Surrogate-model predictions

{"formula": "fluorite CaF2", "case": "nearest-neighbor Cd_Ca–P_F pair", "xc": "surrogate HSE06 hybrid DFT", "remark": "shallow levels aren't counted", "(6+/4+) level relative to the valence band maximum [eV]": 1.86}
{"formula": "β-Ga2O3", "sg": "C2/m", "case": "Hf on Ga's site next to Re on Ga's site", "xc": "ML-estimated HSE06 hybrid DFT", "E_bind (Hf_Ga^{+} + Re_Ga^{3+} ⇌ (Hf_Ga–Re_Ga)^{4+}, positive = bound) [eV]": -1.07}
{"formula": "wurtzite ZnO", "case": "nearest-neighbor Ca_Zn–N_O pair", "xc": "surrogate HSE06 hybrid DFT", "remark": "shallow levels aren't counted", "(0/−) level relative to the valence band maximum [eV]": 1.76}
{"formula": "β-Si3N4", "sg": "P6_3/m", "case": "nearest-neighbor K_i–O_i pair", "xc": "ML-HSE06 hybrid DFT", "remark": "shallow levels aren't counted", "(+/−) level relative to the valence band maximum [eV]": 1.77}
{"formula": "4H-SiC", "case": "vanadium-for-Si substitution next to a vanadium-for-Si substitution", "xc": "ML-predicted HSE06 hybrid DFT", "remark": "shallow levels aren't counted", "(0/−) level relative to the valence band maximum [eV]": 2.03}
{"formula": "B1 MgO", "case": "nearest-neighbor Be_Mg–Li_Mg pair", "xc": "estimated HSE06 hybrid DFT", "remark": "shallow levels aren't counted", "(+/0) level relative to the valence band maximum [eV]": 0.15}
{"formula": "alpha-quartz SiO2", "case": "nearest-neighbor v_Si–H_i pair", "xc": "ML-estimated HSE06 hybrid DFT", "E_bind (neutral defects, positive = bound) [eV]": 4.84}
{"formula": "cubic Sc2O3", "sg": "Ia-3", "case": "nearest-neighbor C_Sc–v_O pair", "xc": "surrogate HSE06 hybrid DFT", "remark": "shallow levels aren't counted", "(3+/+) level relative to the valence band maximum [eV]": 3.55}
{"formula": "α-Al2O3", "sg": "R-3c", "case": "Re on Al's site next to S on O's site", "xc": "ML-HSE06 hybrid DFT", "E_bind (Re_Al^{2+} + S_O^{0} ⇌ (Re_Al–S_O)^{2+}, positive = bound) [eV]": 0.67}
{"formula": "Ge-I", "case": "nearest-neighbor F_Ge–Te_Ge pair", "xc": "ML-HSE06 hybrid DFT", "E_bind (F_Ge^{-} + Te_Ge^{2+} ⇌ (F_Ge–Te_Ge)^{+}, positive = bound) [eV]": 1.94}
{"formula": "rocksalt TaC", "case": "diffusion of Ta-site Sn via Ta vacancies", "xc": "estimated r2SCAN meta-GGA", "migration barrier [eV]": 4.86}
{"formula": "monoclinic HfO2", "sg": "P21/c", "case": "F on O's site next to Nb on Hf's site", "xc": "estimated HSE06 hybrid DFT", "E_bind (F_O^{+} + Nb_Hf^{-} ⇌ (F_O–Nb_Hf)^{0}, positive = bound) [eV]": 0.44}
{"formula": "2H-AlN", "case": "nearest-neighbor Ta_Al–v_N pair", "xc": "ML-estimated HSE06 hybrid DFT", "E_bind (neutral defects, positive = bound) [eV]": 3.06}
{"formula": "zinc-blende SiGe", "sg": "F-43m", "case": "Sn on Ge's site next to a vacancy of Si, an ordered alloy", "xc": "ML-estimated HSE06 hybrid DFT", "E_bind (Sn_Ge^{0} + v_Si^{-} ⇌ (Sn_Ge–v_Si)^{-}, positive = bound) [eV]": 0.71}
{"formula": "2H-WSe2", "sg": "P63/mmc", "case": "Re on W's site next to interstitial Co", "xc": "estimated HSE06 hybrid DFT", "E_bind (Fermi level at the valence band maximum, positive = bound) [eV]": -0.51}
{"formula": "bixbyite In2O3", "case": "nearest-neighbor Cu_In–Hf_In pair", "xc": "surrogate HSE06 hybrid DFT", "E_bind (neutral defects, positive = bound) [eV]": 1.84}
{"formula": "Si-I", "case": "nearest-neighbor Te_Si–Cr_i pair", "xc": "ML-HSE06 hybrid DFT", "E_bind (neutral defects, positive = bound) [eV]": 0.75}
{"formula": "zincblende CdTe", "sg": "F-43m", "case": "nearest-neighbor C_Cd–Cl_Te pair", "xc": "ML-predicted HSE06 hybrid DFT", "E_bind (neutral defects, positive = bound) [eV]": 0.81}
{"formula": "cubic BAs", "case": "nearest-neighbor As_B–v_B pair", "xc": "surrogate HSE06 hybrid DFT", "E_bind (Fermi level at the valence band maximum, positive = bound) [eV]": 0.89}
{"formula": "wurtzite GaN", "sg": "P63mc", "case": "vacancy of N next to interstitial Cl", "xc": "estimated HSE06 hybrid DFT", "E_bind (v_N^{+} + Cl_i^{+} ⇌ (v_N–Cl_i)^{2+}, positive = bound) [eV]": 1.02}
{"formula": "zincblende InP", "sg": "F-43m", "case": "nearest-neighbor K_In–Se_P pair", "xc": "ML-HSE06 hybrid DFT", "E_bind (K_In^{2-} + Se_P^{+} ⇌ (K_In–Se_P)^{-}, positive = bound) [eV]": 0.95}
{"formula": "zincblende ZnSe", "sg": "F-43m", "case": "nearest-neighbor Mg_Zn–v_Se pair", "xc": "surrogate HSE06 hybrid DFT", "remark": "shallow levels aren't counted", "(2+/0) level relative to the valence band maximum [eV]": 1.32}
{"formula": "monoclinic ZrO2", "sg": "P2_1/c", "case": "nearest-neighbor Lu_Zr–F_i pair", "xc": "ML-estimated HSE06 hybrid DFT", "E_bind (neutral defects, positive = bound) [eV]": 1.05}
{"formula": "rutile TiO2", "case": "diffusion of Ti-site Ca via Ti vacancies, q = -6", "xc": "estimated r2SCAN meta-GGA", "migration barrier [eV]": 1.88}